Estimates for ideal, clean interfaces

{"compound": "In4Te3(010) (Pnnm) on BaBiO3(10-1) (C2/m)", "method": "surrogate r2SCAN+rVV10", "work of interfacial separation [J m⁻²]": 0.6}
{"compound": "ZnAl2O4(110) (Fd-3m) on CsPbBr3(110) (Pm-3m)", "method": "surrogate r2SCAN+rVV10", "work of interfacial separation [J m⁻²]": 0.6}
{"compound": "Nb(110) (Im-3m) on Ni(100) (Fm-3m)", "method": "surrogate r2SCAN+rVV10", "work of interfacial separation [J m⁻²]": 4.8}
{"compound": "I4/mmm TiH2(112) on I-42d AgAlTe2(110)", "method": "surrogate r2SCAN+rVV10", "remark": "this method failed a lab check: work of separation", "work of interfacial separation [J m⁻²]": 1}
{"compound": "Re(0001) coating on SiC(11−20) (4H type)", "method": "surrogate r2SCAN+rVV10", "remark": "this method failed its lab check", "work of separation (WoS) [J m⁻²]": 4}
{"compound": "CoPt(101) (P4/mmm) on BiF3(010) (Pnma)", "method": "surrogate r2SCAN+rVV10", "remark": "this method failed a lab check: work of separation", "work of interfacial separation [J m⁻²]": 0.5}
{"compound": "B13C2(01-15) (R-3m) on WC(10-11) (P-6m2)", "method": "surrogate r2SCAN+rVV10", "work of interfacial separation [J m⁻²]": 3.9}
{"compound": "ZrW2(110) (Fd-3m) on Nb4AlC3(0001) (P6_3/mmc)", "method": "surrogate r2SCAN+rVV10", "work of interfacial separation [J m⁻²]": 4.6}
{"compound": "TiSb2(112) (I4/mcm) on SiC2N4(111) (Pn-3m)", "method": "surrogate r2SCAN+rVV10", "remark": "this method failed a lab check: work of separation", "work of interfacial separation [J m⁻²]": 1.2}
{"compound": "V3B4(112) (Immm) on WSe2(0001) (P6_3/mmc)", "method": "surrogate r2SCAN+rVV10", "remark": "this method failed a lab check: work of separation", "work of interfacial separation [J m⁻²]": 0.6}
{"compound": "I-42d AgInS2(110) on I-42d ZnSnP2(110)", "method": "surrogate r2SCAN+rVV10", "work of interfacial separation [J m⁻²]": 1.5}
{"compound": "Ti3Al(0001) (P6_3/mmc) on Ta2Si(112) (I4/mcm)", "method": "surrogate r2SCAN+rVV10", "work of interfacial separation [J m⁻²]": 4.5}
{"compound": "TiN(001) on Al2O3(01−12) (corundum structure)", "method": "surrogate r2SCAN+rVV10", "remark": "this method failed a lab check: a work of adhesion's change between two substrates", "work of separation (WoS) [J m⁻²]": 1.2}
{"compound": "CuMnAs(001) (P4/nmm) on ScGe2(001) (Cmcm)", "method": "surrogate r2SCAN+rVV10", "work of interfacial separation [J m⁻²]": 2.7}
{"compound": "Cmcm CaAg(010) on R-3c IrF3(10-11)", "method": "surrogate r2SCAN+rVV10", "remark": "this method failed a lab check: work of separation", "work of interfacial separation [J m⁻²]": 3.9}
{"compound": "I-4 Ti3Ge(110) on Fm-3m Pb(110)", "method": "surrogate r2SCAN+rVV10", "work of interfacial separation [J m⁻²]": 1.8}
{"compound": "Ru(10-11) (P6_3/mmc) on SrMg2Sb2(0001) (P-3m1)", "method": "surrogate r2SCAN+rVV10", "remark": "this method failed a lab check: work of separation", "work of interfacial separation [J m⁻²]": 2.1}
{"compound": "Ta(100) (Im-3m) on Li2O(111) (Fm-3m)", "method": "surrogate r2SCAN+rVV10", "remark": "this method failed a lab check: work of separation", "work of interfacial separation [J m⁻²]": 1.1}
{"compound": "Ti5Te4(110) (I4/m) on Ta(110) (Im-3m)", "method": "surrogate r2SCAN+rVV10", "work of interfacial separation [J m⁻²]": 2.3}
{"compound": "TiGa3(001) (I4/mmm) on CuTe(001) (Pmmn)", "method": "surrogate r2SCAN+rVV10", "work of interfacial separation [J m⁻²]": 1.1}
{"compound": "Pm-3m ScPt(111) on Pm-3n V3Sb(111)", "method": "surrogate r2SCAN+rVV10", "work of interfacial separation [J m⁻²]": 3.5}
{"compound": "Hf(0001) on YF3(001) (β-YF3 structure)", "method": "surrogate r2SCAN+rVV10", "remark": "this method failed a lab check: a work of adhesion's change between two substrates", "work of separation (WoS) [J m⁻²]": 1.4}
{"compound": "IrO2(110) (P4_2/mnm) on HfIr3(100) (Pm-3m)", "method": "surrogate r2SCAN+rVV10", "work of interfacial separation [J m⁻²]": 4}
{"compound": "HfO2(100) (Pca2_1) on Ca2V2O7(101) (P-1)", "method": "surrogate r2SCAN+rVV10", "work of interfacial separation [J m⁻²]": 1.2}